Approximate values: calculated results with some random noise added.

For a Se–H defect pair (Se(P)–H(i)) in zincblende indium phosphide, the (2+/0) level relative to the valence band maximum expected from approximate HSE is 0.53 eV.
Modelling an O–vacancy defect pair (O(F)–V(Ca)) in CaF2 (calcium fluoride) (Fm-3m) (remark: O_F–v_Ca(+1) can rearrange into a lower defect; the host may rearrange around O_F–v_Ca(+1); the host may rearrange around O_F–v_Ca(-1); O_F–v_Ca can rearrange into a lower defect) with approximate r²SCAN, one finds that the (+/-) level relative to the valence band maximum is about 1.61 eV.
Our approximate PBE0 estimate of the (0/2-) level relative to the valence band maximum for a Si–Zr defect pair (Si(La)–Zr(La)) in hexagonal lanthanum oxide (remark: the host may rearrange around Si_La–Zr_La(0); the host may rearrange around Si_La–Zr_La(-2)) is about 5.7 eV.
Entry for Te on Si's site next to Te on Si's site in diamond cubic Si (Fd-3m): approximate r²SCAN (+/0) level relative to the valence band maximum = 0.88 eV.
For reference, the approximate HSE (2+/0) level relative to the valence band maximum for a B–B defect pair (B(Mg)–B(Mg)) in MgO (magnesium oxide) (Fm-3m) is about 3.8 eV.
